# Output of a DFT surrogate for real and hypothetical materials

Crystal; Symmetry; Functional; Result
KSr3Zn3(CoO3)3F4; R3m; ML-r2SCAN meta-GGA; hole effective mass mp* 1.70 m₀
LiInOF2; Pnma; ML-r2SCAN+rVV10; hole effective mass mp* 3.19 m₀
Fr2SiBiCl7; C2/c; ML-r2SCAN+rVV10; hole effective mass mp* 1.05 m₀
C13H10O3S4; Pma2; ML-r2SCAN meta-GGA; hole effective mass mp* 6.1 m₀
MnNF; P-1; ML-r2SCAN meta-GGA; hole effective mass mp* 2.21 m₀
Mg9Mn5Hg6Te20; P6_3/m; ML-r2SCAN meta-GGA; hole effective mass mp* 1.52 m₀
TiRuS3; Pna2_1; ML-r2SCAN+rVV10; hole effective mass mp* 1.47 m₀
CaPtGa2O5; Cmcm; ML-r2SCAN+U; hole effective mass mp* 1.61 m₀
francium bromide (FrBr); Pm-3m; ML-r2SCAN+rVV10; hole effective mass mp* 1.56 m₀
Rh4Ge3Sb6Se3; R-3; ML-r2SCAN+rVV10; hole effective mass mp* 0.231 m₀
Sr2Lu2O5; P2_1/m; ML-r2SCAN meta-GGA; hole effective mass mp* 2.23 m₀
Ca8As5Cl; I-4; ML-r2SCAN meta-GGA; hole effective mass mp* 0.67 m₀
Rb2CdTiS4; Fddd; ML-r2SCAN+rVV10; hole effective mass mp* 1.93 m₀
MgNbGaFePO9; P2_1/c; ML-r2SCAN+U; hole effective mass mp* 9.0 m₀
ScGaO3; C2; ML-r2SCAN meta-GGA; hole effective mass mp* 3.5 m₀
TlNbO4; C2/m; ML-r2SCAN+rVV10, averaged at 300 K; average hole effective mass 3.3 m₀
Li4ScTl2InF12; R3; ML-r2SCAN+rVV10; hole effective mass mp* 4.7 m₀
Np2O2AtBr; P4mm; ML-r2SCAN+rVV10; hole effective mass mp* 10.6 m₀
SrCrSn2F8; Pmmm; ML-r2SCAN+U; hole effective mass mp* 14.0 m₀
ZrSnSiO6; Fmm2; ML-r2SCAN+rVV10; hole effective mass mp* 2.61 m₀
Y5Ti2SiO13; P6_3/m; ML-r2SCAN meta-GGA; hole effective mass mp* 11.0 m₀
CoNbO4; C2/m; ML-r2SCAN+U; hole effective mass mp* 4.1 m₀
K2Rb3Mg2PO7; P2_1/c; ML-r2SCAN meta-GGA; hole effective mass mp* 13.0 m₀
CaTe2I; P21/c; ML-r2SCAN+rVV10; hole effective mass mp* 1.14 m₀